Estimated by a model fitted to DFT

zinc-blende GaAs [F-43m], Se on As's site next to a vacancy of As
functional: estimated HSE06
remark: shallow levels aren't counted
thermodynamic +2/0 level above the valence band: 0.48 eV

HfO2 [P21/c], interstitial Ni diffusion, monoclinic, charge +1
functional: ML-estimated r2SCAN
kinetic barrier to long-range diffusion: 2.65 eV